Machine-learning estimates, not calculations

tetragonal Ba2Nb5O9 (001) on top of tetragonal AlGaAs2 (001) [zincblende (100)] was studied in estimated r2SCAN+rVV10 (remark: this method failed a lab check: work of separation), where its work of separation equals 1.28 J/m². cubic Ge (111) on top of orthorhombic inverse perovskite Sr3SiO (001) was studied in estimated r2SCAN+rVV10, where its work of separation equals 1.61 J/m².